## amorphous As4Se90S6
ML-r2SCAN+rVV10 results
remark: a learned potential made the glass
modulus of elasticity: 11 GPa

## Ti2Co21Cu7N8 in Pm-3m, cubic
ML-r2SCAN results
room-temperature resistivity: 61 uOhm cm

## Si2Te3S in Cm, monoclinic, chromium substitutional on tellurium (Cr_Te)
ML-r2SCAN+rVV10 with HSE06 band edges results
remark: further charges may be stable
(+/0) charge transition level above the VBM: 0.3 eV

## TiNb6Rh2 in C2/m, monoclinic
ML-r2SCAN results
shear elastic modulus: 71 GPa

## a-GeYTiON (27.1 at.% Ge, 10.5 at.% Y, 1.2 at.% Ti, 39.2 at.% O and 22 at.% N)
ML-r2SCAN results
remark: a learned potential made the glass
predicted Eg including tail states: 2.8 eV

## rhombohedral CaPdF6 (01-12)/cubic BaTe (100) interface
ML-r2SCAN+rVV10 with HSE06 band edges results
band offset VBM(CaPdF6) − VBM(BaTe): -3.6 eV

## ScAsS3 in Pnma
ML-r2SCAN results
hole effective mass mp*: 1.4 m0

## a-Te-As-Bi (20 at.% As and 18 at.% Bi, balance Te)
ML-r2SCAN+D3 results
remark: a learned potential made the glass
form. energy: 0.0 eV/atom

## NaMg2InTe4 in I-42m, tetragonal
ML-r2SCAN+rVV10 results
predicted E_gap: 2.2 eV

## Sn in Fd-3m, cubic, dilute solid solution of antimony
ML-r2SCAN results
solution energy relative to the elemental solute: 0.2 eV

## amorphous tellurium germanium indium titanium oxide (Te0.34Ge0.31In0.29Ti0.06O1.855)
ML-r2SCAN+rVV10 results
remark: a learned potential made the glass
modulus of elasticity: 64 GPa

## amorphous hafnium zinc tantalum oxide (Hf0.69Zn0.27Ta0.04O1.75)
ML-r2SCAN with HSE06's shift results
remark: a learned potential made the glass; this method failed a lab check
predicted band gap energy by the Tauc method: 5.1 eV

## largely disordered SrZr/amorphous Al2O3 gate stack, with 2 O/nm² at the interface
ML-r2SCAN results
remark: a learned potential made the glass; this method failed a lab check
effective work function: 3.2 eV

## Ca10(PO4)6S in P-3, trigonal, at 300 kelvin
ML-r2SCAN results
κ_lat without phonon-isotope scattering: 1.3 W/m·K

## TlSrVO5 in C2/c, monoclinic
ML-r2SCAN results
formation enthalpy: -2.3 eV/atom

## In3BN4 in P21, monoclinic
ML-r2SCAN results
high-frequency dielectric constant ε∞: 7.0

## BaWO3(SeO3) in P21/c, (11-2) surface, from the bulk band edges
ML-HSE06 results
VBM depth below vacuum: 7.8 eV

## Pd3V in Pm-3m, (110) surface
ML-RPBE results
*COOH adsorption energy ΔE from RPBE: -0.8 eV

## junction between β-Al0.25In0.5Ga1.25O3 and β-AlxIn1−xGaO3 (x = 0.75) on a (−201) β-Al0.25Ga1.75O3 substrate
an ML model of a dielectric-dependent hybrid + spin-orbit coupling results
remark: this method failed a lab check
band offset CBM(β-Al0.75In0.25GaO3) − CBM(β-Al0.25In0.5Ga1.25O3): 0.6 eV

## RbBaHgSb in F-43m
ML-r2SCAN results
static dielectric constant ε0: 24

## PtZrCu4Ge4 in P4/mmm, (112) surface
ML-r2SCAN results
γ_surf: 0.9 J/m^2

## PbIn12O20 in I23, (110) surface
ML-r2SCAN results
γ_surf: 1.2 J/m^2

## Cd2Cu3AgGe2Te4S4 in C2, Li on Cd's site, in the growth that favours it most
ML-r2SCAN+rVV10 with HSE06 band edges results
remark: further charges may be stable
defect formation energy at mid-gap: 0.1 eV

## a-Ge-La (38 at.% La, balance Ge)
ML-r2SCAN results
remark: a learned potential made the glass
dielectric constant κ (static): 23